We used a machine-learned model to estimate what the named method would give for every value below; these are not calculations or measurements. Some random noise has been added.

In the case of the centre in ZnTe (F-43m) resulting from the capture of interstitial Ru by an empty Te lattice site (remark: all defects neutral), the pairwise binding energy from ML-HSE06 is 1.43 eV.
Note on the first-neighbour pair formed by the Ti_i defect and one S atom in an interstitial position in BAs (remark: all defects neutral): pairwise binding energy with ML-HSE06 is about 1.9 eV.
What does ML-HSE06 give for the binding energy of the centre in bulk 2H-MoS2 resulting from the capture of an interstitial Ag atom by a vacancy on the S sublattice (remark: all defects neutral)? about 2.5 eV.
Checked the ML-HSE06 pair binding energy (neutral charge states, negative if unbound) for a defect pair in rutile TiO2 with an empty O lattice site next to substitutional P on the Ti site and got 0.82 eV.
Note that the ML-HSE06 association energy (energy released on pairing, with all species neutral) for the first-neighbour pair formed by a single Co atom replacing Si and a single O atom replacing C in 4H-SiC is 3.2 eV.
For the N-on-O substitution next to a single Bi atom replacing O in GeO2 (P42/mnm), the binding energy (energy released when two neutral defects form a neutral pair) expected from ML-HSE06 is about 2.2 eV.
The ML-HSE06 pair stabilization energy (energy saved by combining two neutral defects into a neutral complex) for the first-neighbour pair formed by the Ta interstitial and substitutional As on the O site in In2O3 is about 2.14 eV.
Note that the ML-HSE06 association energy (energy released on pairing, with all species neutral) for Ag at an interstitial site next to Sb on the As sublattice in AlAs (F-43m) is about 0.6 eV.
Evaluating the neutral-pair binding energy (positive when the pair is more stable than its separate neutral parts) for Cl substituting for As immediately neighbouring one Br atom in place of a host As atom in zinc-blende BAs with ML-HSE06 gives about 0.5 eV.
For reference, the ML-HSE06 pairing energy (isolated neutral defects minus neutral pair, positive if bound) for a complex of Zr at an interstitial site and substitutional Si on the O site at nearest-neighbour separation in bixbyite In2O3 is 1.46 eV.
Turning to a complex of the O_Sb substitutional defect and one Na atom in place of a host Ga atom at nearest-neighbour separation in GaSb (F-43m), the ML-HSE06 binding energy (separated minus paired, all defects neutral) amounts to about 2.55 eV.
Our ML-HSE06 estimate of the pair stabilization energy (energy saved by combining two neutral defects into a neutral complex) for a defect pair in ZnO with the C-on-Zn substitution next to the Au interstitial is 1.86 eV.
The ML-HSE06 functional places the complex binding energy (sum of the two neutral formation energies minus that of the neutral pair) for Sc at a site normally held by Ti adjacent to interstitial C in rutile TiO2 at about 1.8 eV.
